Machine-learning estimates, not calculations

compound, space group, case, theory, remark, result
α-quartz SiO2, -, Na_i defect directly beside the F interstitial, ML-predicted HSE06, shallow levels aren't counted, 0/-2 level relative to the VBM 7.52 eV
bixbyite Y2O3, -, nearest-neighbor pair of phosphorus on the oxygen site and hafnium substituting for yttrium, surrogate HSE06, shallow levels aren't counted, E(0/-1) − E_VBM 5.35 eV
bulk 2H-WSe2, -, La on the W site beside a Cu_W substitution, ML-predicted HSE06, shallow levels aren't counted, E(-1/-2) − E_VBM 0.84 eV
ceria (CeO2), Fm-3m, tungsten atom occupying a cerium site beside a cadmium atom occupying a cerium site, ML-estimated HSE06, shallow levels aren't counted, (+2/+1) level measured from the valence band maximum 0.74 eV
monoclinic HfO2, -, complex of the Hf vacancy and a Fe atom at an interstitial site, ML-HSE06, shallow levels aren't counted, transition level for 0/-1 relative to the VBM 2.09 eV
4H-SiC, P63mc, Be replacing a Si atom paired with a Mo_Si substitution, ML-estimated HSE06, shallow levels aren't counted, ε(0/-1) − E_V 1.48 eV
diamond-cubic Ge, -, Au replacing a Ge atom paired with N in place of one Ge atom, ML-HSE06, shallow levels aren't counted, location of ε(-1/-2) above the valence band edge 0.67 eV
bixbyite Sc2O3, -, As on Sc's site next to interstitial K, surrogate HSE06, shallow levels aren't counted, transition level above valence band (+3/+1) 2.65 eV